Estimates, from a fitted model

Columns: ML-estimated fundamental gap [electronvolts]; ML-estimated heat of formation [eV/atom]; ML-estimated average atomic volume [Å³]; ML-estimated highest phonon frequency [cm-1]
SrPt₀.₉Pd₂.₁O₄ is 0.23 -1.31 12.5 605
Ibam CoCs2S2 is 2.3 -1.09 32 374
Ba0.05Sr0.95O2 is 4.4 -2.23 14.3 848
FeTeBr is 1.2 -0.44 26 270
F4̄3m NaCdP is 1.1 -0.45 22 236
Sr0.05Ba0.95HgSe2 is 1.6 -1.30 31 199
ScCsS2 is 3.2 -2.01 26 347
Li₂Cd₂S₃O₁₂ is 5.6 -1.77 12.2 1258
SrP₄H₄O₁₃ is 7.7 -2.23 11.9 2114
ONi(CS)₄ is 2.1 -0.01 21 1825
P1̄ NaPr(WO₄)₂ is 4.1 -2.66 13.4 924
CsH₈C₄O₂F is 6.1 -0.65 10.4 3249
Zn2ZrO4 is 4.3 -2.67 11.7 705
Ba₃Bi₂Te₀.₉₂Zr₀.₀₈O₉ is 2.4 -2.14 16.4 681
MgGeAg₂S₄ is 2.7 -0.66 22 409
Tl3SbN6O12 is 2.9 -0.43 14.7 1441
RbSnP is 1.0 -0.45 31 304
Cs2TbCl6 is 5.0 -2.36 32 288
ZnGeSe₃ is 2.1 -0.55 24 311
CuGa₀.₉₂In₀.₀₈Se₂ is 1.6 -0.57 22 256
CuS₄Au is 0.9 -0.12 19.1 444
Ba₃As₃ClO₁₀ is 4.9 -2.38 17.2 911
Sr₃Ga₂N₄ is 2.4 -0.83 16.0 640
CuAlSe1.03S0.97 is 3.0 -0.89 20 427
CaMg₂Ga₂N₄ is 3.1 -0.88 12.4 742
CsLiCdS₂ is 3.2 -1.24 26 356
NaLuMo₃O₈ is 1.4 -2.45 11.6 833
Ba₅P₄Fe₁₀O₃₀ is 2.4 -2.41 13.1 1059
CuZnO2 is 1.9 -1.27 10.8 592
Mg₂.₈₈Co₀.₁₂Bi₂ is 0.24 -0.31 27 249
Cs5Se12F5 is 1.9 -1.17 31 393
Ag2GeS2.97Se0.03 is 2.0 -0.30 22 421